Estimates, from a fitted model

# ML-estimated energy gap [eV]; ML-estimated heat of formation [eV/atom]
Br3 Mg1 Rb1: 6.33 -1.96
Pr1 Rb3 Sb2: 0.95 -0.74
CuIn0.13Ga0.87S1.88Se0.12: 2.21 -0.72
O12 Rb1 Ta3 Ti2: 3.34 -3.09
Cs2Na0.03Li0.97YCl6 (Fm-3m): 7.44 -2.50
hexagonal Ga0.75In0.25Se (P-6m2): 1.82 -0.76
Ta2Tl3AsS11: 1.81 -0.57
In1 Nd3 Se6: 1.43 -1.78
ordered Cd0.25Zn0.75Te: 2.00 -0.56
Pb0.94Ag0.06Se: 0.30 -0.48
GeRe0.001Se1.999: 2.35 -0.34
As1 K1 S4 Zn1: 2.69 -0.73
CrP1.2C1.8O9: 2.79 -1.81
Ag10 S13 Sb4 Zn2: 1.85 -0.29
Ba1 O3: 3.66 -1.63
LaY0.95Bi0.05S3: 2.10 -2.37